* Mo(110) on PtCoO2(11−20) (delafossite structure): ML-r2SCAN+rVV10 (remark: this method failed a lab check) work of separation 3.90 J/m²
* Y2ScTi3Zn3BAu2 (space group Cm): ML-DFT (r2SCAN) formation energy -0.48 eV/atom
* tetragonal K2PtCl4(100)/trigonal BaMg2Sb2(0001) interface: ML-r2SCAN+rVV10 (remark: this method failed a lab check) work of separation 0.28 J/m²
* amorphous As22Ge28Se37S13: ML-r2SCAN+rVV10 (remark: a learned potential made the glass) Young's modulus 22.3 GPa
* ordered Fr2Rb0.5Li0.5GaF6 (space group R-3m), at T = 300 K: ML-DFT (r2SCAN) isotopically pure lattice thermal conductivity 0.70 W/(m K)
* Ti8Zn7FeNi8(11-20) (space group P63/mmc): ML-RPBE adsorption energy of H by RPBE -0.73 eV
* GdGa2Si(001) (space group Cmcm): ML-DFT (r2SCAN) surface energy 0.96 J/m2
* cubic CdTe(111)B/monoclinic ZnSiO3(100) interface: ML-r2SCAN+rVV10 (remark: this method failed a lab check) work of separation 1.10 J/m²